Formula  Symmetry  Method  Estimated energy band gap [eV]
TiGeSe4  Cmc21  ML-DFT-HSE06  0.90